ML estimates:

Q: What does ML-r2SCAN+rVV10 with HSE06 band edges give for Hf₃Al₃C₅ (0001) [P6₃/mmc]/CdSe (100) [F4̄3m] (remark: this method failed a lab check)?
A: The electron injection barrier is -0.08 eV.

Q: What does ML-r2SCAN+rVV10 with HSE06 band edges give for TaSi₂ (101̄0) [P6₄22]/ZnGeP₂ (110) [I4̄2d] (remark: this method failed a lab check)?
A: The electron injection barrier is 1.17 eV.

Task: estimate the ML-r2SCAN+rVV10 with HSE06 band edges result for CuSe₂ (010) [Pnnm]/AlSb (110) [F4̄3m] (remark: this method failed a lab check).
Answer: electron injection barrier 1.09 eV

Task: estimate the ML-r2SCAN+rVV10 with HSE06 band edges result for Ni₃Se₂ (011̄2) [R32]/HfO₂ (001) [P4₂/nmc] (remark: this method failed a lab check).
Answer: electron injection barrier 2.24 eV

Task: estimate the ML-r2SCAN+rVV10 with HSE06 band edges result for Na (100) [Im3̄m]/ZnGa₂S₄ (100) [I4̄] (remark: this method failed a lab check).
Answer: electron injection barrier 0.88 eV

Task: estimate the ML-r2SCAN+rVV10 with HSE06 band edges result for TiAl (110) [P4/mmm]/MgAl₂O₄ (100) [Fd3̄m], fit 2 (remark: this method failed a lab check).
Answer: electron injection barrier 2.71 eV

Q: What does ML-r2SCAN+rVV10 with HSE06 band edges give for P6/mmm TaB2(10-12) on F-43m GaSb(100), fit 2 (remark: this method failed a lab check)?
A: The electron injection barrier is 0.54 eV.

Q: What does ML-r2SCAN+rVV10 with HSE06 band edges give for Fm-3m Pt(110) on R-3c LaAlO3(01-12), fit 3 (remark: this method failed a lab check)?
A: The electron injection barrier is 3.22 eV.

Task: estimate the ML-r2SCAN+rVV10 with HSE06 band edges result for Nb₃S₄ (101̄0) [P6₃/m]/MgO (100) [Fm3̄m] (remark: this method failed a lab check).
Answer: electron injection barrier 2.76 eV

Task: estimate the ML-r2SCAN+rVV10 with HSE06 band edges result for Zn (0001) [P6₃/mmc]/Na₄OI₂ (001) [I4/mmm], fit 2 (remark: this method failed a lab check).
Answer: electron injection barrier 2.02 eV

Task: estimate the ML-r2SCAN+rVV10 with HSE06 band edges result for ScSi (001) [Cmcm]/CuGaSe₂ (103) [I4̄2d], fit 2 (remark: this method failed a lab check).
Answer: electron injection barrier 0.46 eV

Q: What does ML-r2SCAN+rVV10 with HSE06 band edges give for Pm-3m MgAg(100) on Fm-3m MgO(100) (remark: this method failed a lab check)?
A: The electron injection barrier is 2.81 eV.

Q: What does ML-r2SCAN+rVV10 with HSE06 band edges give for Pm-3m NiAl(110) on I41/amd TaBO4(110) (remark: this method failed a lab check)?
A: The electron injection barrier is 0.97 eV.

Task: estimate the ML-r2SCAN+rVV10 with HSE06 band edges result for V₃B₄ (001) [Immm]/TbVO₄ (100) [I4₁/amd] (remark: this method failed a lab check; 4f levels left out).
Answer: electron injection barrier 0.44 eV

Task: estimate the ML-r2SCAN+rVV10 with HSE06 band edges result for HoS (100) [Fm3̄m]/ZnGeAs₂ (101) [I4̄2d] (remark: this method failed a lab check; 4f levels left out).
Answer: electron injection barrier 0.65 eV

Task: estimate the ML-r2SCAN+rVV10 with HSE06 band edges result for TaSb₂ (101̄) [C2/m]/Na₃As (0001) [P6₃/mmc] (remark: this method failed a lab check).
Answer: electron injection barrier 0.35 eV

Q: What does ML-r2SCAN+rVV10 with HSE06 band edges give for PrMg₂ (110) [Fd3̄m]/Ba₂TiO₄ (010) [P2₁/c] (remark: this method failed a lab check; 4f levels left out)?
A: The electron injection barrier is 1.44 eV.

Task: estimate the ML-r2SCAN+rVV10 with HSE06 band edges result for P4/mmm TiAl(101) on Cmcm BaZnOS(010) (remark: this method failed a lab check).
Answer: electron injection barrier 0.54 eV

Q: What does ML-r2SCAN+rVV10 with HSE06 band edges give for Ti₂AlN (0001) [P6₃/mmc]/InGa₃N₄ (010) [Cm] [wurtzite (11-20)] (remark: this method failed a lab check)?
A: The electron injection barrier is -0.01 eV.

Q: What does ML-r2SCAN+rVV10 with HSE06 band edges give for LaSe (100) [Fm3̄m]/AgAlSe₂ (103) [I4̄2d] (remark: this method failed a lab check)?
A: The electron injection barrier is 0.52 eV.

Q: What does ML-r2SCAN+rVV10 with HSE06 band edges give for Nb (110) [Im3̄m]/Lu₂O₃ (110) [Ia3̄] (remark: this method failed a lab check)?
A: The electron injection barrier is 1.40 eV.

Q: What does ML-r2SCAN+rVV10 with HSE06 band edges give for Pm-3m Pd3Sn(100) on F-43m ZnTe(110) (remark: this method failed a lab check)?
A: The electron injection barrier is 1.17 eV.

Task: estimate the ML-r2SCAN+rVV10 with HSE06 band edges result for TiRu (110) [Pm3̄m]/CdP₂ (100) [Pna2₁] (remark: this method failed a lab check).
Answer: electron injection barrier 0.88 eV

Q: What does ML-r2SCAN+rVV10 with HSE06 band edges give for HfSi (001) [Pnma]/MgO (100) [Fm3̄m] (remark: this method failed a lab check)?
A: The electron injection barrier is 2.70 eV.

Task: estimate the ML-r2SCAN+rVV10 with HSE06 band edges result for NiSi (001) [Pnma]/Ba₃P₄ (110) [Fdd2], fit 3 (remark: this method failed a lab check).
Answer: electron injection barrier 0.34 eV

Q: What does ML-r2SCAN+rVV10 with HSE06 band edges give for ScGe (010) [Cmcm]/HfO₂ (111̄) [P2₁/c] (remark: this method failed a lab check)?
A: The electron injection barrier is 1.06 eV.

Task: estimate the ML-r2SCAN+rVV10 with HSE06 band edges result for CaTi₂O₄ (021) [Cmcm]/ZnS (110) [F4̄3m] (remark: this method failed a lab check).
Answer: electron injection barrier 0.80 eV

Q: What does ML-r2SCAN+rVV10 with HSE06 band edges give for Fm-3m Pt(111) on C2/m As2Te3(001) (remark: this method failed a lab check)?
A: The electron injection barrier is 0.24 eV.

Q: What does ML-r2SCAN+rVV10 with HSE06 band edges give for Ta₂C (101̄0) [P3̄m1]/Te (101̄0) [P3₁21] (remark: this method failed a lab check)?
A: The electron injection barrier is 0.35 eV.

Q: What does ML-r2SCAN+rVV10 with HSE06 band edges give for Nb₃Te₄ (101̄0) [P6₃/m]/ThOS (001) [P4/nmm] (remark: this method failed a lab check)?
A: The electron injection barrier is -0.23 eV.

Q: What does ML-r2SCAN+rVV10 with HSE06 band edges give for Cu₃Al (100) [Pmmn]/Si₂N₂O (110) [Cmc2₁] (remark: this method failed a lab check)?
A: The electron injection barrier is 3.96 eV.

Q: What does ML-r2SCAN+rVV10 with HSE06 band edges give for Ta₂N (101̄0) [P3̄1m]/GaN (101̄0) [P6₃mc] (remark: this method failed a lab check)?
A: The electron injection barrier is 0.89 eV.